Estimates, from a fitted model

# ML-estimated enthalpy of formation from the elements [eV/atom]; ML-estimated thermal conductivity k [W/(m K)]; ML-estimated volume per atom [Å³]
Na5Ta2Zn4InO13 = -2.3, 2.10, 12.64
Ho2ZnRu2Br2O13 = -1.6, 1.69, 14.40
K2BeCF5 = -2.8, 1.20, 15.30
Cl3 Gd2 K3 O14 S1 = -1.6, 1.42, 15.67
LiNF4 = -1.5, 1.35, 12.15
Mg1 Ni5 Se1 = -0.28, 22.1, 12.93
calcium pyroarsenate (Ca₂As₂O₇) = -2.4, 3.92, 13.39
Co₃Ge₂S₀.₉Se₁.₁ = -0.33, 2.29, 14.39
N1 Na1 Sr1 = -0.38, 3.09, 18.84
F2 Mg2 O3 Te1 = -2.7, 2.58, 12.37
MgH₄Cl₁.₉₈Br₀.₀₂O₂ = -1.5, 2.10, 12.86
H12 O10 P1 Rb1 Zn1 (Pmn2₁) = -1.4, 0.87, 9.88
Cl2 O2 P1 Rb1 = -2.1, 0.96, 22.7
Ba1 Hg2 = -0.54, 9.2, 30.5
SrCe₀.₉Fe₀.₁O₂.₉₇₅ = -3.4, 3.23, 15.28
Al4 Si3 = -0.04, 8.2, 19.13
Tb1 Te2 = -1.3, 18.0, 28.6
Mo1 N3 Na3 = -0.47, 4.07, 15.25
Sm2MoO6 = -3.1, 2.42, 13.51
Li2Si2H8SeO6 = -1.5, 1.45, 10.83
HReO4 = -1.4, 2.61, 13.43
Si1 Zr4 = -0.54, 11.9, 20.9
strontium nitride (Sr₃N₂) = -0.70, 2.41, 22.8
CsPdBr3 = -1.2, 0.70, 33.0
cesium tetrabromopalladate(II) (Cs₂PdBr₄) (P4/mmm) = -1.4, 0.80, 41.7
Cl6 Gd1 Na1 Rb2 = -2.4, 0.97, 29.9
R-3 CdSCl6 = -0.63, 0.94, 26.3
barium orthogermanate (Ba₂GeO₄) = -2.8, 2.17, 17.03
Ni3 O6 S1 = -1.4, 5.4, 10.57
Br4 Na2 Pd1 = -1.3, 1.03, 28.9
Bi1 Mg1 = -0.27, 16.2, 29.1
Rb4 S25 V21 = -1.2, 2.37, 18.15